Surrogate-model predictions

Within ML-estimated HSE06, a nearest-neighbor pair of Y on the Hf site and Mo replacing a Hf atom in monoclinic HfO2 (remark: shallow levels aren't counted) is found to have a transition level above valence band (0/-1) of 3.48 eV.

Within ML-HSE06, the nearest-neighbour configuration of one Fe atom in an interstitial position and a single C atom replacing Zr in baddeleyite (ZrO2) (remark: shallow levels aren't counted) is found to have a ε(+1/0) referenced to the valence band edge of 3.36 eV.

Ba on Y's site next to interstitial N in cubic Y2O3 [Ia-3] was studied in ML-predicted HSE06 (remark: shallow levels aren't counted), where its ε(-2/-3) referenced to the valence band edge equals 4.39 eV.